Pb3Sn intermetallic (Pm-3m, No. 221) / ML-r2SCAN+rVV10 / predicted band gap 0.00 eV
cesium nickel selenide (Cs3Ni2Se4) (P2_1/m, No. 11), paired Cs-on-Ni and Ni-on-Cs antisites, charge: 0 / ML-r2SCAN+rVV10 / energy to exchange two nearby atoms 2.83 eV